Surrogate-model predictions

With ML-hybrid DFT (HSE06), we obtain for a defect pair of substitutional Re on the Al site and substitutional Sn on the Al site in wurtzite AlN (space group P63mc, #186) (remark: shallow levels aren't counted) a transition level above valence band (+2/+1) of 2.76 eV.